Neural-network predictions for possibly hypothetical materials

ML-DFT-r2SCAN predicts that La₂₆N₉W₆₅ glass (remark: a learned potential made the glass) has a density of 12.62 g cm⁻³.
ML-r²SCAN+rVV10 gives Ge₀.₇₉Ta₀.₁₂La₀.₀₉O₂.₀₁₅ glass (remark: a learned potential made the glass) a density of 4.61 g cm⁻³.
ML-r²SCAN+rVV10 gives Zr₀.₄₁Y₀.₃₁Si₀.₂₈OxNy glass (N/(N+O) = 0.24) (remark: a learned potential made the glass) a density of 4.72 g cm⁻³.
ML-r²SCAN+rVV10 gives Si₀.₈₅B₀.₀₉Ca₀.₀₆OxNy glass (N/(N+O) = 0.79) (remark: a learned potential made the glass) a density of 2.87 g cm⁻³.
ML-r²SCAN+rVV10 gives TiO₂/La₂O₃/Al₂O₃-doped SiO₂ glass (12.3 mol% TiO₂, 6.7 mol% La₂O₃ and 5 mol% Al₂O₃) (remark: a learned potential made the glass) a density of 2.98 g cm⁻³.
ML-r²SCAN+rVV10 predicts that Ge₅Se₄₈Te₄₀Ti₇ glass (remark: a learned potential made the glass) has a density of 4.93 g cm⁻³.
ML-r²SCAN+rVV10 predicts that Sb₄Te₈₂Zn₁₄ glass (remark: a learned potential made the glass) has a density of 5.67 g cm⁻³.
ML-r²SCAN+rVV10 gives TiO₂-TeO₂-MgO glass (26 mol% TeO₂ and 8 mol% MgO, balance TiO₂) (remark: a learned potential made the glass) a density of 4.37 g cm⁻³.